KNbO3/Sr0.5Ca0.5ZrO3 heterojunction on Y0.5Bi0.5LuO3(001) by an ML model of a dielectric-dependent hybrid + spin-orbit coupling (remark: this method failed a lab check) => hole barrier from the first layer into the second 0.72 eV
PbHf0.25Ge0.75O3/KTa0.75Nb0.25O3 heterojunction on SrTiO3(001) by an ML model of a dielectric-dependent hybrid + spin-orbit coupling (remark: this method failed a lab check) => hole barrier from the first layer into the second 0.92 eV
β-Al1.25Ga0.75O3/β-Al1.5Ga0.5O3 heterojunction on β-Al0.5In0.25Ga1.25O3(010) by an ML model of a dielectric-dependent hybrid + spin-orbit coupling (remark: this method failed a lab check) => hole barrier from the first layer into the second 0.07 eV
NaSbO3/Na0.5Ag0.5SbO3 heterojunction on NdGaO3(001) by an ML model of a dielectric-dependent hybrid + spin-orbit coupling (remark: this method failed a lab check) => hole barrier from the first layer into the second -1.57 eV
NaNbO3/CaZr0.5Ge0.5O3 heterojunction on LSAT(001) by an ML model of a dielectric-dependent hybrid + spin-orbit coupling (remark: this method failed a lab check) => hole barrier from the first layer into the second 0.41 eV
La0.5Bi0.5AlO3/LaAlO3 on SrTiO3(001) by an ML model of a dielectric-dependent hybrid + spin-orbit coupling (remark: this method failed a lab check) => hole barrier from the first layer into the second 0.19 eV
β-Al0.25In0.5Ga1.25O3/β-Al1.25Ga0.75O3 heterojunction on β-Ga2O3(010) by an ML model of a dielectric-dependent hybrid + spin-orbit coupling (remark: this method failed a lab check) => hole barrier from the first layer into the second 0.21 eV
β-Al1.5In0.5O3/β-Al0.25In0.25Ga1.5O3 heterojunction on β-Al1.25Ga0.75O3(−201) by an ML model of a dielectric-dependent hybrid + spin-orbit coupling (remark: this method failed a lab check) => hole barrier from the first layer into the second -0.15 eV
BaHf0.5Sn0.5O3/BiScO3 on Sr0.5Pb0.5ZrO3(001) by an ML model of a dielectric-dependent hybrid + spin-orbit coupling (remark: this method failed a lab check) => hole barrier from the first layer into the second -1.19 eV
Sr0.5Ca0.5Zr0.25Ti0.75O3/SrSnO3 heterojunction on LaGa0.25Sc0.75O3(001) by an ML model of a dielectric-dependent hybrid + spin-orbit coupling (remark: this method failed a lab check) => hole barrier from the first layer into the second 0.75 eV
BaTiO3/NaTa0.5Sb0.5O3 on SrTiO3(001) by an ML model of a dielectric-dependent hybrid + spin-orbit coupling (remark: this method failed a lab check) => hole barrier from the first layer into the second 1.01 eV
BaSnO3/Ba0.5Pb0.5TiO3 heterojunction on Ba0.5Sr0.5ZrO3(001) by an ML model of a dielectric-dependent hybrid + spin-orbit coupling (remark: this method failed a lab check) => hole barrier from the first layer into the second -1.07 eV
SrSnO3/BaSn0.25Ti0.75O3 on LaGaO3(001) by an ML model of a dielectric-dependent hybrid + spin-orbit coupling (remark: this method failed a lab check) => hole barrier from the first layer into the second -0.74 eV
β-In0.25Ga1.75O3/β-AlIn0.25Ga0.75O3 heterojunction on β-Al1.5Ga0.5O3(−201) by an ML model of a dielectric-dependent hybrid + spin-orbit coupling (remark: this method failed a lab check) => hole barrier from the first layer into the second 0.20 eV
SrSn0.25Ti0.75O3/KTaO3 heterojunction on AgNbO3(001) by an ML model of a dielectric-dependent hybrid + spin-orbit coupling (remark: this method failed a lab check) => hole barrier from the first layer into the second 0.22 eV
SrSn0.5Ti0.5O3/AgTaO3 heterojunction on La0.5Y0.5ScO3(001) by an ML model of a dielectric-dependent hybrid + spin-orbit coupling (remark: this method failed a lab check) => hole barrier from the first layer into the second -0.86 eV
KNbO3/SrGeO3 heterojunction on SrTiO3(001) by an ML model of a dielectric-dependent hybrid + spin-orbit coupling (remark: this method failed a lab check) => hole barrier from the first layer into the second -0.22 eV
Ba0.5Sr0.5Zr0.25Sn0.75O3/CaSnO3 heterojunction on SrTiO3(001) by an ML model of a dielectric-dependent hybrid + spin-orbit coupling (remark: this method failed a lab check) => hole barrier from the first layer into the second 0.15 eV
β-Al0.75Ga1.25O3/β-Al1.25Ga0.75O3 heterojunction on β-Al1.5In0.25Ga0.25O3(−201) by an ML model of a dielectric-dependent hybrid + spin-orbit coupling (remark: this method failed a lab check) => hole barrier from the first layer into the second 0.17 eV
PbSn0.75Ti0.25O3/SrSnO3 heterojunction on SrTiO3(001) by an ML model of a dielectric-dependent hybrid + spin-orbit coupling (remark: this method failed a lab check) => hole barrier from the first layer into the second 1.42 eV
SrSnO3/BiAlO3 heterojunction on SrTiO3(001) by an ML model of a dielectric-dependent hybrid + spin-orbit coupling (remark: this method failed a lab check) => hole barrier from the first layer into the second -1.30 eV
BiAlO3/Sr0.5Pb0.5Zr0.5Sn0.5O3 on SrTiO3(001) by an ML model of a dielectric-dependent hybrid + spin-orbit coupling (remark: this method failed a lab check) => hole barrier from the first layer into the second -0.19 eV
PbTi0.5Ge0.5O3/LaGa0.25Y0.75O3 heterojunction on KTaO3(001) by an ML model of a dielectric-dependent hybrid + spin-orbit coupling (remark: this method failed a lab check) => hole barrier from the first layer into the second 0.94 eV
KTa0.5Nb0.5O3/SrHfO3 heterojunction on KTa0.5Nb0.5O3(001) by an ML model of a dielectric-dependent hybrid + spin-orbit coupling (remark: this method failed a lab check) => hole barrier from the first layer into the second 0.30 eV
β-Al0.5In0.5GaO3/β-Al1.5Ga0.5O3 heterojunction on β-Al1.25In0.5Ga0.25O3(001) by an ML model of a dielectric-dependent hybrid + spin-orbit coupling (remark: this method failed a lab check) => hole barrier from the first layer into the second 0.49 eV
NaTaO3/BiScO3 heterojunction on SrTiO3(001) by an ML model of a dielectric-dependent hybrid + spin-orbit coupling (remark: this method failed a lab check) => hole barrier from the first layer into the second -1.18 eV
K0.5Ag0.5NbO3/NaTa0.25Sb0.75O3 heterojunction on SrTiO3(001) by an ML model of a dielectric-dependent hybrid + spin-orbit coupling (remark: this method failed a lab check) => hole barrier from the first layer into the second 1.21 eV
SrZr0.25Sn0.75O3/LaScO3 heterojunction on SrSnO3(001) by an ML model of a dielectric-dependent hybrid + spin-orbit coupling (remark: this method failed a lab check) => hole barrier from the first layer into the second -0.61 eV
PbZr0.5Ti0.5O3/Sr0.5Pb0.5Zr0.5Ti0.5O3 heterojunction on KNbO3(001) by an ML model of a dielectric-dependent hybrid + spin-orbit coupling (remark: this method failed a lab check) => hole barrier from the first layer into the second 0.05 eV
La0.5Y0.5Sc0.75Lu0.25O3/LaScO3 heterojunction on BaSn0.5Ge0.5O3(001) by an ML model of a dielectric-dependent hybrid + spin-orbit coupling (remark: this method failed a lab check) => hole barrier from the first layer into the second 0.18 eV
LaGaO3/AgNbO3 on Sr0.5Pb0.5TiO3(001) by an ML model of a dielectric-dependent hybrid + spin-orbit coupling (remark: this method failed a lab check) => hole barrier from the first layer into the second -0.90 eV
Sr0.5Pb0.5Zr0.75Ti0.25O3/KTa0.75Nb0.25O3 heterojunction on SrTiO3(001) by an ML model of a dielectric-dependent hybrid + spin-orbit coupling (remark: this method failed a lab check) => hole barrier from the first layer into the second 1.24 eV